Estimated by a model fitted to DFT

| Formula | Functional | Remark | W_sep [J m⁻²] |
|---|---|---|---|
| BaCu2S2(101) (Pnma)/TlBiTe2(0001) (R-3m) stack | ML-predicted r2SCAN+rVV10 | - | 0.5 |
| Pm-3m HoTl(100) on Pm-3m YPt3(100) | ML-predicted r2SCAN+rVV10 | - | 4.55 |
| CoSi(100) (P213)/BaNb7O9(001) (P4/mmm) stack | ML-predicted r2SCAN+rVV10 | - | 1.69 |
| TiSi(110) (Pnma)/HfC(100) (Fm-3m) stack | ML-predicted r2SCAN+rVV10 | - | 2.2 |
| IrO2(110) (P42/mnm)/CaBr2(100) (Pnnm) stack | ML-predicted r2SCAN+rVV10 | this method failed a lab check: work of separation | 1.24 |
| ZrSe3(001) (P21/m)/CaNb2O6(010) (Pbcn) stack | ML-predicted r2SCAN+rVV10 | - | 0.33 |
| ZrN(100) (Fm-3m)/PtSi(101) (Pnma) stack | ML-predicted r2SCAN+rVV10 | - | 2.42 |
| YSi2(10-10) (P6/mmm)/CuAl2(110) (I4/mcm) stack | ML-predicted r2SCAN+rVV10 | - | 1.82 |